Estimated by a model fitted to DFT

Task: estimate the estimated r2SCAN+rVV10 result for Pm-3m Ti3AlC(111) on P-3m1 ZrTe2(0001).
Answer: interface separation energy 1.6 J/m2

Q: What does estimated r2SCAN+rVV10 give for a TiTe2(0001) [P-3m1]/AgCuS(001) [Cmcm] stack (remark: this method failed a lab check: work of separation)?
A: The interface separation energy is 0.6 J/m2.

Q: What does estimated r2SCAN+rVV10 give for LaPO4(001) covered by In(101) (remark: this method failed a lab check: a work of adhesion's change between two substrates)?
A: The work of interfacial separation per unit area is 0.5 J/m2.

Q: What does estimated r2SCAN+rVV10 give for P-3m1 Sm2O2S(0001) on Pnma GeSe(100)?
A: The interface separation energy is 0.5 J/m2.

Q: What does estimated r2SCAN+rVV10 give for a ZrRh3(110) [Pm-3m]/LiZnP(110) [F-43m] stack (remark: this method failed a lab check: work of separation)?
A: The interface separation energy is 3.1 J/m2.

Q: What does estimated r2SCAN+rVV10 give for a Na3As(0001) [P6_3/mmc]/C(111) [Fd-3m] stack?
A: The interface separation energy is 1.2 J/m2.

Task: estimate the estimated r2SCAN+rVV10 result for a Hf3AlN(001) [Cmcm]/MgI2(0001) [P-3m1] stack (remark: this method failed a lab check: work of separation).
Answer: interface separation energy 0.5 J/m2

Task: estimate the estimated r2SCAN+rVV10 result for a W2C(010) [Pbcn]/Mo3Ga(110) [Pm-3n] stack.
Answer: interface separation energy 5.8 J/m2

Task: estimate the estimated r2SCAN+rVV10 result for R-3m LaSb5O12(10-14) on Pca21 ZrO2(110).
Answer: interface separation energy 1.4 J/m2

Task: estimate the estimated r2SCAN+rVV10 result for a Na2O(111) [Fm-3m]/KDyS2(0001) [R-3m] stack.
Answer: interface separation energy 0.6 J/m2

Q: What does estimated r2SCAN+rVV10 give for a NbIr3(100) [Pm-3m]/HfB2(11-20) [P6/mmm] stack?
A: The interface separation energy is 5.1 J/m2.

Task: estimate the estimated r2SCAN+rVV10 result for Pmmn RuB2(110) on Fd-3m LaPt2(100).
Answer: interface separation energy 3.1 J/m2